tetragonal Cu2HgSiTe4(110)/rhombohedral lithium cobalt oxide (10-14) heterojunction / ML-r²SCAN+rVV10 with HSE06 band edges / valence offset (film less substrate): 1.83 eV
orthorhombic strontium bismuth tantalate (100)/trigonal magnesium antimonide (0001) heterojunction / ML-r²SCAN+rVV10 with HSE06 band edges / valence offset (film less substrate): -3.29 eV
cubic potassium oxide (111)/hexagonal cadmium sulfide (0001)A heterojunction / ML-r²SCAN+rVV10 with HSE06 band edges / valence offset (film less substrate): 0.63 eV
tetragonal palladium(II) selenide (100)/hexagonal molybdenum disulfide (0001) heterojunction / ML-r²SCAN+rVV10 with HSE06 band edges / valence offset (film less substrate): -0.02 eV
tetragonal AlInAs2(001) [zincblende (100)]/tetragonal InGaP2(100) [zincblende (110)] heterojunction / ML-r²SCAN+rVV10 with HSE06 band edges / valence offset (film less substrate): 0.09 eV
cubic germanium(111)/cubic mercuric fluoride (110) heterojunction / ML-r²SCAN+rVV10 with HSE06 band edges / valence offset (film less substrate): 2.50 eV
Fm-3m KI(100) on I41/amd ZrSiO4(100) / ML-r²SCAN+rVV10 with HSE06 band edges / valence offset (film less substrate): 2.08 eV
F-43m CuCl(100) on I-4 Cu2ZnSnS4(100) / ML-r²SCAN+rVV10 with HSE06 band edges / valence offset (film less substrate): 0.03 eV